| Formula | Space group | Theory | Bulk modulus [GPa] |
|---|---|---|---|
| FPd$_{4}$Ga$_{6}$ | P$\bar{6}$m2 | ML-r2SCAN | 123 |
| Ta2PdS6 | C2/m | ML-r²SCAN+rVV10 | 46.0 |
| KV$_{2}$S$_{3}$ | P$\bar{3}$m1 | ML-r2SCAN | 64 |
| Zn$_{4}$Ga$_{6}$O$_{12}$S | P$\bar{1}$ | ML-r2SCAN | 148 |
| CaZn4Cu2 | P42/mnm | ML-r2SCAN | 84 |
| Nd$_{2}$Be$_{4}$Zn$_{3}$O$_{10}$ | C2/m | ML-r2SCAN | 159 |
| CoOF | P4$_{1}$2$_{1}$2 | ML-r2SCAN | 156 |
| Cs$_{12}$Li$_{5}$AcCuV$_{5}$Te$_{24}$ | F222 | ML-r²SCAN+rVV10 | 15.2 |
| Nb$_{2}$Ni$_{2}$Sn | Cmmm | ML-r2SCAN | 175 |
| SrRh6P4 | P-6m2 | ML-r2SCAN | 203 |
| MgCu$_{4}$Te$_{2}$S$_{3}$ | P3 | ML-r2SCAN | 67 |
| Cr$_{2}$MnCo | F$\bar{4}$3m | ML-LDA | 261 |
| Hg$_{3}$WO$_{6}$ | P$\bar{1}$ | ML-r²SCAN+rVV10 | 68 |
| SeBi | Fm-3m | ML-r2SCAN | 63 |
| SrNi$_{2}$BiSb | P2$_{1}$/m | ML-r2SCAN | 76 |
| KAgZrSe3 | P21/m | ML-r²SCAN+rVV10 | 34.4 |
| Lu3Cu4Si4 | Immm | ML-r2SCAN | 123 |
| Sr$_{6}$Y$_{8}$Zn$_{3}$Ni$_{13}$Pd$_{4}$ | P4/mmm | ML-r2SCAN | 58 |
| Y$_{2}$Pt$_{2}$Al | Immm | ML-r2SCAN | 119 |
| Ni$_{2}$NbBO$_{6}$ | Pnma | ML-r²SCAN+U | 189 |
| HfNi5P4 | Immm | ML-r2SCAN | 185 |
| La$_{2}$MgTaPO$_{9}$ | P4/nmm | ML-r2SCAN | 146 |
| Si2YN2 | Amm2 | ML-r2SCAN | 140 |
| Ti$_{4}$CO | I4$_{1}$md | ML-PBEsol | 193 |